Estimates for ideal, clean interfaces

{"formula": "Nb2AlC(0001)/Ir2Si(001) junction", "xc": "surrogate r2SCAN+rVV10", "work per unit area to separate the interface into two free surfaces [J/m^2]": 5.58}
{"formula": "ZnSe(110)/RuAs2(001) junction", "xc": "surrogate r2SCAN+rVV10", "work per unit area to separate the interface into two free surfaces [J/m^2]": 1.06}